Approximate values from a learned model for possibly hypothetical materials.

Q: What does ML-r2SCAN+rVV10 give for the V2NiTe6 bilayer (remark: this method failed a lab check)?
A: The work of separation W_sep is 0.377 J/m2.